ML-r²SCAN+U+rVV10 shifted to the HSE06 gap predicts that Cr1 Cs2 F5 (P4/mmm) has a RI (long-wavelength limit) of 1.477. ML-r²SCAN+rVV10 shifted to the HSE06 gap predicts that Mn1 S3 Se1 (P2₁/c) has a RI (long-wavelength limit) of 2.60. ML-r²SCAN+rVV10 shifted to the HSE06 gap predicts that TlGeBr2Cl (Cm) has a RI (long-wavelength limit) of 2.46. ML-r²SCAN shifted to the HSE06 gap gives Ag2 Br6 Li1 Tl1 (R3) a RI (long-wavelength limit) of 2.27. ML-r²SCAN+rVV10 shifted to the HSE06 gap gives Ba2 Cd1 S5 Zr1 (Cmc2₁) a RI (long-wavelength limit) of 2.45. ML-r²SCAN shifted to the HSE06 gap+SOC predicts that BiCuP2Se6 (P-31c) has a RI (long-wavelength limit) of 3.41. ML-r²SCAN+rVV10 shifted to the HSE06 gap gives Bi1 C1 Ca4 Cl1 (Cmcm) a RI (long-wavelength limit) of 2.73. ML-r²SCAN+U shifted to the HSE06 gap gives clinopyroxene GeMnO₃ a RI (long-wavelength limit) of 1.85. ML-r²SCAN shifted to the HSE06 gap predicts that Ga1 Na1 O6 Si2 (Cc) has a RI (long-wavelength limit) of 1.62. ML-r²SCAN+U shifted to the HSE06 gap predicts that CdCu3Cr2Sb2O12 (Pn-3) has a RI (long-wavelength limit) of 2.19. ML-r²SCAN shifted to the HSE06 gap gives B3 Ca3 Na1 O9 Sr1 (Ama2) a RI (long-wavelength limit) of 1.69. ML-r²SCAN shifted to the HSE06 gap predicts that CCdTeO6 (P-31c) has a RI (long-wavelength limit) of 1.86.